Estimates, from a fitted model

Columns: ML-estimated band gap [eV]; ML-estimated heat of formation [eV/atom]
LiCdAs | 0.60 -0.55
Mg2Ge0.22Si0.78 | 0.76 -0.26
NaTaTe2O7 | 3.93 -1.9
NaGdGeO3.92S0.08 | 4.88 -2.7
Pb0.9Cd0.1Te [Fm-3m] | 0.35 -0.36
CsZn2In3O7 | 2.91 -1.8
AgSbAs2Se6 | 1.28 -0.15
Ca2H7LaNi | 1.46 -0.59